Estimates from a network trained on simulations for possibly hypothetical materials

With ML-r²SCAN+rVV10, we obtain for orthorhombic CaLaAgSe2S in Cmcm a hole mass of 1.18 m_e. With ML-r²SCAN+rVV10, we obtain for rhombohedral K2As in R-3m a hole mass of 3.13 m_e. Calculations on KLaY3H3O8 in P21/m with ML-r2SCAN meta-GGA yield a hole mass of 3.5 m_e. With ML-r2SCAN meta-GGA, we obtain for monoclinic Ra2LiYH4F4 in P2/c a hole mass of 1.63 m_e. With ML-r²SCAN+U, we obtain for RbTiF4 in Pnma a hole mass of 25.1 m_e. Calculations on tetragonal Sr4AuAsS2 in I4/mmm with ML-r2SCAN meta-GGA yield a hole mass of 0.60 m_e. With ML-r²SCAN+rVV10, we obtain for monoclinic Rb3K2TlCl6 in C2/m a hole mass of 6.2 m_e. Calculations on trigonal Na4Mg2TeS3 in P3 with ML-r2SCAN meta-GGA yield a hole mass of 1.62 m_e. Calculations on triclinic Ga5Al3F22 in P1 with ML-r²SCAN+rVV10 yield a hole mass of 6.5 m_e. Calculations on GeSb4S7 in P-3m1 with ML-r²SCAN+rVV10 yield a hole mass of 0.50 m_e. With ML-r²SCAN+rVV10, we obtain for monoclinic Sn4H14I6N2Pb in P2_1/c a hole mass of 0.69 m_e. With ML-r²SCAN+rVV10, we obtain for tetragonal Cs2FeHCl6 in I4/mmm a hole mass of 2.47 m_e. Calculations on orthorhombic Ta3Cl7 in Cmce with ML-r²SCAN+rVV10 yield a hole mass of 6.5 m_e. Calculations on K2Ba3H4C5 in I-42d with ML-r2SCAN meta-GGA yield a hole mass of 2.78 m_e. Calculations on BaAlNpO6 in Amm2 with ML-r2SCAN meta-GGA yield a hole mass of 2.78 m_e. Calculations on La3InSiTe7 in P-1 with ML-r2SCAN meta-GGA yield a hole mass of 1.11 m_e.